Estimates, from a fitted model

# ML-estimated band gap [eV]; ML-estimated hardness [GPa]; ML-estimated heat of formation [eV/atom]; ML-estimated Debye temperature [K]; ML-estimated Young modulus [gigapascals]
Ag0.4InKNa1.6O3 | 2.9, 2.88, -1.61, 330, 65
Cu10Ti16(B2O17)3 | 2.4, 9.4, -2.60, 530, 174
Ba2CuO3 | 1.3, 5.00, -2.25, 330, 116
Ba7Ti2S11 | 2.0, 2.81, -2.16, 250, 63
Sr2O3 | 4.2, 4.38, -2.53, 390, 107
BaAg1.96Cu0.04SiS4 | 2.5, 2.04, -1.06, 220, 49.0
GdSeClO4 | 4.8, 2.57, -2.02, 280, 59
Zr0.6Sn0.4O2 | 4.7, 10.7, -3.07, 580, 254
GaAlTe3 | 1.3, 2.53, -0.60, 200, 41.3
Ge0.2P3.8Se5 | 2.1, 0.94, -0.14, 180, 23.7
NdRhSe3 | 0.73, 3.51, -1.27, 250, 104
Li0.1In1.9S2.65 | 2.1, 2.36, -0.75, 240, 53
CrSCl | 1.6, 2.86, -1.16, 300, 48.7
Al0.03In0.97RbTe2 | 1.8, 0.96, -0.82, 140, 26.0
Rb3Zr2S7 | 1.8, 1.80, -1.58, 220, 42.7
Co0.02Mn0.98SeO3 | 4.1, 2.92, -1.44, 340, 69
CaTe4O9 | 3.8, 4.36, -1.49, 280, 68
Be0.94Zn0.06O [P63mc] | 9.3, 12.2, -3.06, 1100, 332
RbCoS2 | 1.2, 1.96, -0.85, 240, 45.0
Er(CrS2)3 | 0.8, 5.1, -1.26, 360, 115
Ba0.75Eu0.25Fe1.79Se3 | 0.49, 1.79, -1.04, 190, 42.8
TaRbTe2O7 | 4.0, 3.52, -1.94, 260, 71
CeTe12 [Fm-3m, no. 225] | 0.40, 0.96, -0.27, 150, 40.6
Na6Zn3Sn4S14 | 2.8, 1.58, -0.94, 230, 32.9
Ce(InTe2)3 | 0.67, 1.64, -0.75, 170, 41.5
K0.94Cs0.06LaS2 | 3.8, 1.72, -2.16, 260, 60
RbHgAsSe3 | 1.8, 0.76, -0.54, 130, 25.2
Pd0.02Ru0.98Se2 | 0.8, 11.2, -0.57, 400, 235
CrAg3Se4 | 0.66, 1.19, -0.26, 150, 26.3
K3AlTa2Se11 | 1.7, 1.46, -0.94, 160, 25.7
Sc0.95Mg0.05N [Fm-3m] | 1.3, 21.7, -2.11, 830, 381
Cd0.64Zn0.36Te | 1.8, 0.84, -0.53, 180, 45.7